ML estimates for materials that may not exist.

Task: estimate the ML-r2SCAN with HSE06 band edges result for S_P in triclinic manganese tetraphosphide (P-1, no. 2) (in the growth that favours it most) (remark: further charges may be stable).
Answer: formation energy with Fermi level at valence band top (charge -1) 3.0 eV

Q: What does ML-r2SCAN with HSE06 band edges give for Mg_Lu in tetragonal Lu2O2Te (I4/mmm, no. 139) (in the growth that favours it most) (remark: further charges may be stable)?
A: The formation energy with Fermi level at valence band top (charge -1) is 1.1 eV.

Q: What does ML-r2SCAN with HSE06 band edges give for O on P's site in BaGe2P2 (P42mc) (in the growth that favours it most) (remark: further charges may be stable)?
A: The formation energy with Fermi level at valence band top (charge -1) is 3.0 eV.

Q: What does ML-r2SCAN with HSE06 band edges give for H_i in tetragonal BaSr2GaO4F (I4/mcm, no. 140) (in the growth that favours it most) (remark: further charges may be stable)?
A: The formation energy with Fermi level at valence band top (charge -1) is 6.3 eV.

Task: estimate the ML-r2SCAN+rVV10 with HSE06 band edges result for Li_Cd in orthorhombic rubidium cadmium bromide (Fdd2, no. 43) (in the growth that favours it most) (remark: further charges may be stable).
Answer: formation energy with Fermi level at valence band top (charge -1) 2.3 eV

Task: estimate the ML-r2SCAN with HSE06 band edges result for Ge_As in tilasite (CaMg(AsO4)F) (in the growth that favours it most) (remark: further charges may be stable).
Answer: formation energy with Fermi level at valence band top (charge -1) 3.8 eV

Task: estimate the ML-r2SCAN+rVV10 with HSE06 band edges result for Zr_Ho in orthorhombic CsHoZnTe3 (Cmcm, no. 63) (in the growth that favours it most) (remark: further charges may be stable).
Answer: formation energy with Fermi level at valence band top (charge -1) 2.4 eV

Q: What does ML-r2SCAN+rVV10 with HSE06 band edges give for interstitial H in SbI3 (R-3) (in the growth that favours it most) (remark: further charges may be stable)?
A: The formation energy with Fermi level at valence band top (charge -1) is 3.1 eV.

Q: What does ML-r2SCAN with HSE06 band edges give for Al_Mg in rhombohedral Mg3SO6 (R-3, no. 148) (in the growth that favours it most) (remark: further charges may be stable)?
A: The formation energy with Fermi level at valence band top (charge -1) is 8.4 eV.

Task: estimate the ML-r2SCAN with HSE06 band edges result for V_Mo in tetragonal La2MoO6 (P4_2/mnm, no. 136) (in the growth that favours it most) (remark: further charges may be stable).
Answer: formation energy with Fermi level at valence band top (charge -1) 9.0 eV

Q: What does ML-r2SCAN with HSE06 band edges give for Sn vacancy in Be3ZrSn2O9 (Pmm2) (in the growth that favours it most) (remark: further charges may be stable)?
A: The formation energy with Fermi level at valence band top (charge -1) is 8.8 eV.

Q: What does ML-r2SCAN with HSE06 band edges give for F_Te in tetragonal tellurium dioxide (P4_12_12, no. 92) (in the growth that favours it most) (remark: further charges may be stable)?
A: The formation energy with Fermi level at valence band top (charge -1) is 5.0 eV.

Q: What does ML-r2SCAN with HSE06 band edges give for La on Ca's site in CaTiSiO5 (C2/c) (in the growth that favours it most) (remark: further charges may be stable)?
A: The formation energy with Fermi level at valence band top (charge -1) is 5.7 eV.

Task: estimate the ML-r2SCAN with HSE06 band edges result for H_i in tetragonal copper indium diselenide (I-42d, no. 122) (in the growth that favours it most) (remark: further charges may be stable).
Answer: formation energy with Fermi level at valence band top (charge -1) 2.9 eV

Task: estimate the ML-r2SCAN with HSE06 band edges result for N_O in monoclinic RaSn(PO4)2 (C2/c, no. 15) (in the growth that favours it most) (remark: further charges may be stable).
Answer: formation energy with Fermi level at valence band top (charge -1) 5.5 eV

Q: What does ML-r2SCAN with HSE06 band edges give for V_Pu in monoclinic YPu2BiS6 (P2_1, no. 4) (in the growth that favours it most) (remark: further charges may be stable)?
A: The formation energy with Fermi level at valence band top (charge -1) is 2.7 eV.